GaBiCaO5 (space group C2/c, No. 15), Ca_{i} diffusion, ion charge: 2, path: the easiest by ML-HSE06 on a learned potential's paths -> migration energy barrier 0.5 eV